All results below come from a machine-learned surrogate that estimates what the named method would give; none is a calculation or measurement. Some random noise has been added.

Result for the CuPd(110)/PbF2(111) interface after the addition of B at an areal density of 9.2 nm^-2 (remark: not checked against measurements), ML-estimated DFT (r2SCAN) level, relaxed work of adhesion: 0.2 J/m2.
The value we adopt for the ML-estimated r2SCAN+rVV10 work of separation after relaxation of an interface holding F impurities at 8.6e14 cm⁻² between Sn(100) and MoB2(10-14) (remark: this method has passed no lab check, and failed one on pairs that react) is 0.58 J/m2.
Based on ML-estimated r2SCAN+rVV10, the work of adhesion (energy per area to part the interface into relaxed surfaces, leaving the impurity where the energy is lower) for Bi(0001) bonded to MgO(001) with S at a dose of 1.3e15 cm^-2 in between (remark: this method failed a lab check: a work of adhesion's change between two substrates) is estimated at about 0.3 J/m2.
With ML-estimated DFT (r2SCAN), the relaxed interfacial work of separation for VSi-terminated V3Si(001) coated with Cr(110), with 1.2e15 Si atoms per square centimetre at the boundary (remark: not checked against measurements) is 2.79 J/m2.
For the relaxed interfacial work of separation for Au(001) bonded to TiSi(110) with N impurities at 1.3e15 cm⁻² in between (remark: not checked against measurements), the ML-estimated DFT (r2SCAN) value is 1.2 J/m2.
Q: What is the ML-estimated DFT (r2SCAN) relaxed film-substrate work of separation for a layer of Al3Sc(111) on a substrate of 4H-type SiC(11-20) with B at an areal density of 4.7 nm^-2 sandwiched between them (remark: not checked against measurements)? A: 2.63 J/m2.
If ML-estimated DFT (r2SCAN) is used for Pd(111) bonded to MoB2(10-14) with a sheet density of 1.4e15 Zr atoms per cm² in between (remark: not checked against measurements), the resulting interfacial work of separation (both surfaces relaxed, impurity retained by the one that binds it more strongly) is 4.2 J/m2.
Question: For Rh(001) on rutile-type TiO2(110) with 3.9 F atoms per square nanometre between them (remark: this method failed a lab check: a work of adhesion's change between two substrates), what is the film-substrate work of separation (including relaxation, with the impurity remaining on the surface where it is more stable) in ML-estimated r2SCAN+rVV10? Answer: 1.9 J/m2.
Within ML-estimated r2SCAN+rVV10, the relaxed adhesion energy (work per area to split the interface, minimized over which surface keeps the impurity) for an overlayer of Fe(110) on RuSi(110) with 1.3e15 S atoms per square centimetre at the buried interface (remark: this method has passed no lab check, and failed one on pairs that react) comes to 1.0 J/m2.
Property: relaxed separation work (lower of the values for leaving the impurity on the film or on the substrate); system: Sn(100)/W-terminated W2B(001) with H at a coverage of 1.25 ML between film and substrate (remark: this method has passed no lab check, and failed one on pairs that react); ML-estimated r2SCAN+rVV10 value: 0.95 J/m2.
Next is Hf(0001) deposited over N impurities at 6.3e14 cm⁻² on CoSi(001) (remark: this method has passed no lab check, and failed one on pairs that react), where ML-estimated r2SCAN+rVV10 puts the relaxed work of separation (impurity left on the energetically preferred surface) at about 3.2 J/m2.
In the case of NiAl(110)/B-terminated ZrB2(0001) with an amount of B equivalent to 1/3 ML between film and substrate (remark: not checked against measurements), the film-substrate work of separation (including relaxation, with the impurity remaining on the surface where it is more stable) from ML-estimated DFT (r2SCAN) is 1.7 J/m2.
Within ML-estimated DFT (r2SCAN), the work of separation (relaxed separated slabs minus the joined interface, per unit area, with the impurity on its preferred side) for the Zn(0001)/Ti-terminated Ti2AlC(0001) interface after the addition of an amount of O equivalent to 0.44 ML (remark: not checked against measurements) comes to 0.61 J/m2.
With ML-estimated DFT (r2SCAN), the relaxed separation energy per unit area for a layer of W(110) on a substrate of TiC(110) with N impurities at 6.9e14 cm⁻² sandwiched between them (remark: not checked against measurements) is 4.0 J/m2.
With the ML-estimated r2SCAN+rVV10 functional, the relaxed work of adhesion for the Zn(0001)-on-LaScO3(100) interface carrying an amount of B equivalent to 0.45 ML (remark: this method failed a lab check: a work of adhesion's change between two substrates) works out to 0.9 J/m2.
At the ML-estimated DFT (r2SCAN) level, the relaxed adhesion energy (work per area to split the interface, minimized over which surface keeps the impurity) for Ru(0001) in contact with CdF2(111) across an interface containing Al at 8.0 atoms per nm² (remark: not checked against measurements) is 1.7 J/m2.
